1. amorphous B0.9La0.1O0.91N0.39 on 4H-SiC: ML-r2SCAN with hybrid band edges (remark: a learned potential made the glass; this method failed a lab check) CBO (B<sub>0.9</sub>La<sub>0.1</sub>O<sub>0.91</sub>N<sub>0.39</sub> relative to 4H-SiC) 2.84 eV
2. K<sub>2</sub>BaFe<sub>6</sub>O<sub>11</sub> (No. 100): ML-r2SCAN+U and HSE06 optical dielectric constant 3.67